Estimated by a model fitted to DFT

Task: estimate the ML-r²SCAN+rVV10 result for AuSn(101̄1) (P6₃/mmc)/Pt₂Ge(101̄0) (P6̄2m).
Answer: work of separation 2.23 J/m²